Surrogate-model predictions

crystal & space group & system & theory & remark & result \\
\hline
sapphire (aluminum oxide) & - & Li–P complex (Li$_{\mathrm{Al}}$–P$_{\mathrm{O}}$) & ML-estimated HSE06 & shallow levels aren't counted & (+/0) level relative to the valence band maximum 3.01 eV \\
NiSi & Pnma & Zn migration by the vacancy mechanism, orthorhombic, on Si's site, paired with a vacancy of Si & surrogate r²SCAN & - & migration barrier 1.7 eV \\
rutile TiO2 & P42/mnm & Ga on Ti's site next to Si on Ti's site & ML-predicted HSE06 & - & binding energy of the complex (> 0 is attractive) for (Ga$_{\mathrm{Ti}}$–Si$_{\mathrm{Ti}}$)[0] formed from Ga$_{\mathrm{Ti}}$[−] + Si$_{\mathrm{Ti}}$[+] 0.22 eV \\
wurtzite beryllia & P6$_3$mc, hexagonal & F–Fe complex (F$_{\mathrm{O}}$–Fe$_{\mathrm{i}}$) & estimated HSE06 & shallow levels aren't counted & (+/0) level relative to the valence band maximum 7.1 eV \\